Surrogate-model predictions (not simulated directly):

According to ML-r2SCAN, a film of Ti3Rh5 on GaN(0001) has an interfacial energy σ of 1.68 J m-2.